A machine-learned model estimated all of the following values to approximate the stated functional; they are not calculations or measurements. Some random noise has been added.

Here the pairing energy for neutral pair from neutral constituents (positive if bound) for a pair made of a Ni-for-La substitution and a Sn-for-Al substitution in rhombohedral lanthanum aluminate (R$\bar{3}$c, no. 167) is given by ML-estimated HSE06 hybrid DFT as 1.4 eV.
ML-estimated HSE06 hybrid DFT puts the pairing energy (positive means attraction) for neutral defects for the Mn–N complex ($\mathrm{Mn_{i}}$–$\mathrm{N_{O}}$) in rutile (titanium(IV) oxide) at 2.9 eV.
ML-estimated HSE06 hybrid DFT binding energy (positive if they attract) (between neutral defects) for interstitial Cl next to interstitial Co in zinc-blende GaSb (F-43m): 0.5 eV.
ML-estimated HSE06 hybrid DFT binding energy (positive if they attract) (between neutral defects) for a defect pair of a Zr interstitial and S on the Se site in zinc monoselenide: 0.6 eV.
For the neutral complex binding energy for 1L MoTe2 in which the Mo monovacancy has captured one zinc atom adsorbed on the sheet, the ML-estimated HSE06 hybrid DFT value is 2.67 eV.
